However they are worded, all statements below give machine-learned estimates of the named method's results, not calculations or measurements. Some random noise has been added.

Note that the ML-DFT (r2SCAN) segregation energy (best interface site versus semiconductor bulk, negative values favour pile-up) for substitutional Sb on the Si site at the interface of Si(111) with an overlayer of WNi4 (remark: an idealized interface) is about -0.8 eV.
Property: full dissociation energy (cost of separating the cluster into a vacancy and individual dopants, all neutral); system: the SeTe3V cluster in diamond-cubic germanium (Fd3̄m, No. 227); ML-hybrid DFT (HSE06) value: 8.60 eV.
For the Cl interstitial at the interface between PdGa and Si(110) (remark: an idealized interface), ML-DFT (r2SCAN) gives the segregation energy per dopant atom as -3.6 eV.
For reference, the ML-hybrid DFT (HSE06) binding energy of the complex (neutral defects, positive if bound) for the Ruᵢ-Ge_Si associate in Si₂N₂O (Cmc2₁, no. 36) is about 1.21 eV.
In the case of a film of Au(111) on Ta3N5(011) with 1.4e15 atoms/cm² of F at the interface (remark: not checked against measurements), the separation energy per unit area (after relaxation, impurity kept on the side that minimizes the energy) from ML-DFT (r2SCAN) is 1.32 J/m2.
Going by ML-hybrid DFT (HSE06), the binding energy for neutral pair from neutral constituents (energy released on pairing) for an arsenic substitutional on boron paired with lithium at an interstitial site (As<sub>B</sub>–Li<sub>i</sub>) in h-boron nitride should be 2.5 eV.
Within the ML-hybrid DFT (HSE06) approximation, the interstitial trapping energy (energy before capture minus energy after, neutral charge states throughout) for the defect in Si made by adding the Na interstitial to a vacancy whose nearest neighbours include four In takes the value 1.0 eV.
When one Mg atom in place of a host Si atom at the interface of ZrGe2 on SiGe(110) (remark: an idealized interface) is treated with ML-DFT (r2SCAN), the segregation energy (dopant energy at the best interface site minus that inside the semiconductor) is -1.8 eV.
Note on the Co_i defect where Re meets Si(110) (remark: an idealized interface): segregation energy (final minus initial energy as the dopant leaves the semiconductor interior for the best interface site) with ML-DFT (r2SCAN) is -2.5 eV.
